We used a machine-learned model to estimate what the named method would give for every value below; these are not calculations or measurements. Some random noise has been added.

Density functional theory with estimated r2SCAN+rVV10 puts the film-substrate work of separation (including relaxation, with the impurity remaining on the surface where it is more stable) for Pd(001) on ZrO2(-111) (baddeleyite structure) with F at 0.83 monolayer coverage between them (remark: this method failed a lab check: a work of adhesion's change between two substrates) at 1.8 J/m2.
Using estimated r2SCAN, we find that the relaxed work of separation (impurity left on the energetically preferred surface) for the CuAu(101)/Zr-ended ZrB2(0001) (aluminium diboride structure) junction incorporating N at 11.5 atoms per nm² (remark: not checked against measurements) is about 1.2 J/m2.
Method: estimated r2SCAN; property: relaxed work of adhesion; structure: the Cr(110)/TiSi-ended Ti5Si3(10-11) (Mn5Si3 structure) junction incorporating Mn at 12.3 atoms per nm² (remark: not checked against measurements); value: 4.4 J/m2.
According to estimated r2SCAN, the separation energy per unit area (after relaxation, impurity kept on the side that minimizes the energy) for Mo(110)/TaN-ended ε-Fe2N-type Ta2N(10-11) with 3.5 atoms of Cl per square nanometre between film and substrate (remark: not checked against measurements) equals 1.13 J/m2.
Turning to a layer of In(101) on a substrate of rock salt-type VN(001) with an amount of F equivalent to 1/2 ML sandwiched between them (remark: not checked against measurements), the estimated r2SCAN relaxed adhesion energy (work per area to split the interface, minimized over which surface keeps the impurity) amounts to about 0.5 J/m2.
The short answer is that the estimated r2SCAN interfacial work of separation (both surfaces relaxed, impurity retained by the one that binds it more strongly) for the In(101)/Mo-ended CuAl2-type Mo2B(001) junction incorporating 8.2e14 atoms/cm² of N (remark: not checked against measurements) is about 1.1 J/m².
The entry for an interface holding B impurities at 7.1e14 cm⁻² between Li(110) and ζ-Fe2N-type Mo2C(111) (remark: not checked against measurements) records the estimated r2SCAN interfacial work of separation as 2.8 J/m2.
According to estimated r2SCAN, the relaxed interfacial work of separation for α-MoB-type WB(112) covered first with Ti at an areal density of 4.3 nm^-2 and then with NiAl(110) (remark: not checked against measurements) equals about 2.0 J/m².
When a layer of Ir(111) on a substrate of HfO2(101) (tetragonal zirconia structure) with Cl at 0.71 monolayer coverage sandwiched between them (remark: this method failed a lab check: a work of adhesion's change between two substrates) is treated with estimated r2SCAN+rVV10, the work of separation (relaxed separated slabs minus the joined interface, per unit area, with the impurity on its preferred side) is 1.0 J/m².
According to estimated r2SCAN, the relaxed work of separation (impurity left on the energetically preferred surface) for a layer of Cu(111) on a substrate of N-ended TaN(10-12) (tungsten carbide structure) with 0.60 ML of C sandwiched between them (remark: not checked against measurements) equals about 2.0 J/m2.
[estimated r2SCAN+rVV10] The interfacial work of separation for Y2Si2O7(110) (thortveitite structure) coated with Pt(001), with 3.8 Ti atoms per square nanometre at the boundary (remark: this method failed a lab check: a work of adhesion's change between two substrates) is 2.0 J/m².
Turning to TiN(001) in contact with M′-fergusonite-type YTaO4(010) across an interface containing B at an areal density of 7.5 nm^-2 (remark: not checked against measurements), the estimated r2SCAN work of separation amounts to 1.05 J/m².
